ML estimates for materials that may not exist (not first-principles results):

compound; space group; theory; ab-plane hole mass [m₀]
MgTeO3; I4/mcm; ML-DFT-r2SCAN; 2.23
Na₃CeBi₂; P-3m1, No. 164; ML-DFT-r2SCAN; 2.84